Q: What does ML-r²SCAN give for Y2NiGe3 (space group P6/mmm, #191)?
A: The G is 64 GPa.

Q: What does ML-r²SCAN+rVV10 with HSE06 band edges give for the Heusler Co2MnSn(110)/rhombohedral TlBiS2(10-14) interface (remark: this method failed a lab check)?
A: The ΦBn is -0.4 eV.

Q: What does ML-r²SCAN+U give for MgNiMnO4 (space group Cmmm, #65)?
A: The B0 is 168 GPa.

Task: estimate the ML-r²SCAN+U result for Cd4Mn3O8Cl2 (space group I4/mmm, #139) (remark: without LO-TO splitting).
Answer: highest-frequency Γ mode without LO–TO splitting 655 1/cm

Task: estimate the ML-r²SCAN result for (Ta,V)Ox-inserted amorphous SiO2/HfO2 (inserted cations: 75% Ta, 25% V) (remark: a learned potential made the glass; this method failed a lab check; the HfO2 is largely crystalline).
Answer: change in threshold voltage -0.29 V

Q: What does ML-r²SCAN+rVV10 with HSE06 band edges give for the trigonal HfS2(0001)/cubic CdS(100) heterojunction?
A: The valence band offset ΔEv (positive if lower in CdS) is -0.9 eV.

Task: estimate the ML-r²SCAN result for neutral Vac_Si in CaCu2Si2O7·H2O (space group Aea2, #41) (Si-rich).
Answer: defect formation energy 11.8 eV

Q: What does an ML model of the study of a defect (r²SCAN, against HSE06's band edges) give for Na_Cd in CuCd2GaSe4 (space group I-4, #82) (remark: further charges may be stable)?
A: The defect formation energy E_f (EF at midgap, most favorable chemical potentials) is 0.5 eV.